# Approximate values from a learned model for possibly hypothetical materials

compound & space group & system & method & remark & result \\
\hline
rubidium hexafluorostannate (Rb$_2$SnF$_6$) & P$\bar{1}$ & - & ML-r2SCAN & without LO-TO splitting & top zone-centre optical mode 573 1/cm \\
CsAsSe$_2$ & Pbca & substitutional barium on the cesium site (BaCs) & ML-HSE06 & further charges may be stable & trap level E$_t$ − E$_v$ (0/+1) 1.45 eV \\
Zn$_3$TeSe$_2$ & Cc & - & ML-r2SCAN+rVV10 & without LO-TO splitting & top zone-centre optical mode 220 1/cm \\
SrCa$_6$Y$_6$Co$_6$(310) & Im$\bar{3}$ & - & ML-r2SCAN & - & electron work function 2.80 eV \\
Mo on AlSb(001) & - & - & ML-r2SCAN & - & interfacial energy 1.21 J m⁻² \\
Sm2MoRu3Ge4 & Pm & (11-2) surface & ML-r2SCAN & - & E$_{surf}$ 1.45 J m⁻² \\
ErPt$_3$/ZnO(000$\bar{1}$) & - & - & ML-r2SCAN with HSE06 band edges & this method failed a lab check; 4f levels left out & Schottky barrier to the conduction band 0.07 eV \\
BaPbCr2O5 & P21 & - & ML-r2SCAN+U & - & enthalpy of formation -2.24 eV atom⁻¹ \\
melt-quenched amorphous Fe$_{58}$P$_{22}$Co$_{13}$Ni$_7$ & - & - & ML-r2SCAN & a learned potential made the glass; the modulus is about 15% above a fully relaxed glass's & Young's modulus of elasticity 148 GPa \\
crystalline Ir3Zr on amorphous Al2O3 with 2 O/nm² between them & - & - & ML-r2SCAN & a learned potential made the glass & unrelaxed work of adhesion 2.92 J m⁻² \\
cadmium indium telluride (CdIn$_2$Te$_4$) & I$\bar{4}$ & cadmium-on-indium antisite defect (CdIn), at the allowed chemical potentials that minimize its formation energy & ML-r2SCAN+rVV10 with HSE06 band edges & further charges may be stable & midgap formation energy 0.24 eV \\
Rb$_3$LaTa$_2$O$_9$(110) & Pmn2$_1$ & from the bulk band edges & ML-HSE06 & - & ionization potential (IP) 5.48 eV \\